Estimates for ideal, clean interfaces

Formula & Functional & Remark & Work of separation W_sep [J/m²] \\
\hline
Os(0001) on Mg-ended KMgF3(001) (cubic perovskite structure) & surrogate r2SCAN+rVV10 & this method failed a lab check: a work of adhesion's change between two substrates & 0.59 \\